Estimated by a model fitted to DFT

Formula; Space group; System; Functional; Result
4H-SiC; -; complex of Al in place of one Si atom and Bi replacing a C atom; ML-predicted HSE06; binding energy (positive if they attract) (Fermi level at the conduction band's bottom) -0.19 eV
wurtzite GaN; -; 1NN complex of a vacant Ga site with the Cl_i defect; ML-HSE06; association energy for v_Ga(-1) + Cl_i(+1) → v_Ga–Cl_i(0) 3.55 eV
Ge-I; -; B_Ge-F_i complex; surrogate HSE06; binding energy of the complex formed via B_Ge(-1) + F_i(+1) → B_Ge–F_i(0) 0.72 eV
silicon; -; Co interstitial adjacent to interstitial Cr; surrogate HSE06; binding energy, neutral complex from neutral partners 0.58 eV
alpha-Al2O3; R-3c; single Li atom replacing Al adjacent to one In atom in place of a host Al atom; ML-HSE06; complex binding energy for total charge +2 0.14 eV
monoclinic HfO2; -; missing O atom next to a Li interstitial; surrogate HSE06; energy lowering upon pairing, v_O(-1) + Li_i(+1) → v_O–Li_i(0) 1.24 eV
diamond; -; In on C's site next to a vacancy of C; ML-HSE06; binding energy for all-neutral constituents 9.72 eV